# Machine-learning estimates

Hg2Fe6Te3Se4S (space group No. 99) by ML-r2SCAN+rVV10 => mean electron effective mass 2.9 m_e
MnCaTl2F6 (space group No. 225) by ML-r2SCAN+U => mean electron effective mass 0.49 m_e
KRbB2Br8 (space group No. 148) by ML-r2SCAN+rVV10 => mean electron effective mass 0.81 m_e
RaP2O6 (space group C222) by ML-r²SCAN => mean electron effective mass 0.48 m_e
Zn3Ca2As2O2 (space group No. 139) by ML-r²SCAN => mean electron effective mass 0.247 m_e
antifluorite Na2Te by ML-r2SCAN+rVV10 => mean electron effective mass 0.238 m_e
Cu2SiO3 (space group No. 4) by ML-r²SCAN => mean electron effective mass 0.85 m_e
Mo2O5 (space group No. 12) by ML-r2SCAN+U => mean electron effective mass 1.43 m_e
Ga2Te3 (space group P42/mnm) by ML-r2SCAN+rVV10 => mean electron effective mass 0.36 m_e
Co2NbYSb2 (space group No. 31) by ML-r²SCAN => mean electron effective mass 1.56 m_e
LaBaKH6 (space group No. 174) by ML-r²SCAN => mean electron effective mass 1.35 m_e
GaScF6 (space group No. 225) by ML-r²SCAN => mean electron effective mass 7.2 m_e
K2Cs2OAt2 (space group No. 139) by ML-r2SCAN+rVV10 => mean electron effective mass 0.32 m_e
LaCa3SeOF5 (space group No. 166) by ML-r²SCAN => mean electron effective mass 2.44 m_e
Ag2CuPtO4 (space group P2/m) by ML-r²SCAN => mean electron effective mass 0.88 m_e
CaMg5Cl12 (space group No. 12) by ML-r2SCAN+rVV10 => mean electron effective mass 0.51 m_e
MgVO2 (space group R-3m) by ML-r2SCAN+U => mean electron effective mass 0.42 m_e
C5H10N7NaO2 (space group No. 2) by ML-r2SCAN+rVV10 => mean electron effective mass 8.5 m_e
NiV14Nb7O43 (space group No. 56) by ML-r2SCAN+U => mean electron effective mass 5.8 m_e
C7Li14IN10NdO6 (space group No. 2) by ML-r2SCAN+rVV10 => mean electron effective mass 3.3 m_e
SnCs2I5Br (space group No. 107) by ML-r2SCAN+rVV10 => mean electron effective mass 0.29 m_e
ULiO3F (space group No. 62) by ML-r²SCAN => mean electron effective mass 21.0 m_e
Pb3Nb3BeScO13 (space group No. 2) by ML-r²SCAN => mean electron effective mass 1.26 m_e
NbGd14Ba3C7F24 (space group No. 15) by ML-r²SCAN => mean electron effective mass 3.8 m_e